compound, symmetry, theory, elastic shear modulus [GPa]
Lu6MnIn5O18, Cm, ML-r²SCAN, 62